Surrogate-model predictions

With ML-estimated r2SCAN+rVV10, we obtain for a Mg3Nb6O11(0001)/cubic hafnium oxide (111) junction a work of separation of 1.39 J/m².
Calculations on a Nb2AlC(0001)/strontium(10-10) junction with ML-estimated r2SCAN+rVV10 yield a work of separation of 1.97 J/m².
With ML-estimated r2SCAN+rVV10, we obtain for a thorium(111)/indium antimonide (111)A junction (remark: this method failed a lab check: work of separation) a work of separation of 1.78 J/m².
With ML-estimated r2SCAN+rVV10, we obtain for P6/mmm MgB2(10-11) on P42/mnm RuO2(110) a work of separation of 3.09 J/m².
Calculations on a gadolinium niobate (22-1)/erbium oxyselenide (0001) junction with ML-estimated r2SCAN+rVV10 yield a work of separation of 1.64 J/m².
Calculations on chromium(110) on a quartz-type germanium dioxide (0001) substrate with ML-estimated r2SCAN+rVV10 (remark: this method failed a lab check: a work of adhesion's change between two substrates) yield a work of separation of 1.66 J/m².
Calculations on P63/mmc Ti(10-11) on R-3m SrCN2(01-12) with ML-estimated r2SCAN+rVV10 (remark: this method failed a lab check: work of separation) yield a work of separation of 1.32 J/m².
With ML-estimated r2SCAN+rVV10, we obtain for a niobium phosphide (101)/ScPdSb(110) junction (remark: this method failed a lab check: work of separation) a work of separation of 2.09 J/m².
With ML-estimated r2SCAN+rVV10, we obtain for P6/mmm SrPd5(0001) on P21/c MoO2(010) a work of separation of 1.83 J/m².
Calculations on lead(001) on a Ta-terminated ditantalum nitride (0001) substrate with ML-estimated r2SCAN+rVV10 (remark: this method has passed no lab check, and failed one on pairs that react) yield a work of separation of 2.56 J/m².
With ML-estimated r2SCAN+rVV10, we obtain for a sodium azide (01-12)/potassium sulfate (001) junction a work of separation of 0.3 J/m².
Calculations on a Cu6Sn5(110)/tantalum(100) junction with ML-estimated r2SCAN+rVV10 yield a work of separation of 3.6 J/m².
With ML-estimated r2SCAN+rVV10, we obtain for a rubidium selenide (110)/potassium tantalate (110) junction a work of separation of 0.78 J/m².
With ML-estimated r2SCAN+rVV10, we obtain for a MgCu2(110)/FeNi(100) junction a work of separation of 3.89 J/m².
With ML-estimated r2SCAN+rVV10, we obtain for R-3m TlErS2(0001) on F-43m BAs(111)A a work of separation of 0.32 J/m².
Calculations on I4/mcm Mo5Si3(101) on Fddd TiSi2(001) with ML-estimated r2SCAN+rVV10 yield a work of separation of 3.85 J/m².